Surrogate-model predictions for real and hypothetical materials

1. GeN2OZn2 (Cc, #9): ML-DFT-r2SCAN shear modulus G 75 GPa
2. BaNbO3(110) [Pm-3m] on BaMg2P2(10-11) [P-3m1]: ML-r²SCAN+rVV10 with HSE06 band edges (remark: this method failed a lab check) n-type barrier height 0.41 eV
3. fcc platinum, dilute-limit Mn incorporation: ML-DFT-r2SCAN ΔH_sol (elemental solute reference) -2.15 eV
4. O8Th3Ti (I-42m, #121), neutral vacancy on the oxygen sublattice, O-rich: ML-DFT-r2SCAN formation energy 6.39 eV